ML estimates for materials that may not exist (not simulated directly)

Crystal	Space group	Method	Estimated band gap [eV]
Cd<sub>2</sub>BaO<sub>3</sub>	P-3m1	ML-DFT (r2SCAN)	1.28
Pd5Si2F2	I4/mmm	ML-r2SCAN+U	0.00